Estimates, from a fitted model

ML-estimated highest optical phonon frequency [cm-1]
InP₀.₃Sb₀.₇: 300
Cs₂In₂Br₆: 190
SrLaClO₂: 520
Cs2EuAgBr6: 190
Ge₃(YO₃)₄: 850
GeO₃Si: 960
Cs3Sc2Br9: 250
Ni₂Ge₇O₁₆: 900